Estimated by a model fitted to DFT

crystal & method & remark & result \\
\hline
Cd(0001)–W₅Si₃(101) interface & ML-predicted r2SCAN+rVV10 & this method has passed no lab check, and failed one on pairs that react & reversible work per unit area to separate the interface into two free surfaces 2.18 J/m^2 \\
Ti₉Se₂(010) on top of ZrSi(001) & ML-predicted r2SCAN+rVV10 & - & work per unit area to separate the interface into two free surfaces 2.32 J/m^2 \\
Mn₂Au(001) on top of Co₂AlSi₂(0001) & ML-predicted r2SCAN+rVV10 & - & work per unit area to separate the interface into two free surfaces 3.5 J/m^2 \\
DyH₂(111) on top of AgInSe₂(101) & ML-predicted r2SCAN+rVV10 & this method failed a lab check: work of separation & work per unit area to separate the interface into two free surfaces 1.36 J/m^2 \\